Within ML-r²SCAN+rVV10 shifted to the HSE06 gap, ThF3Cl (C2/m) is found to have an estimated absorption edge offset above Eg of 0.233 eV.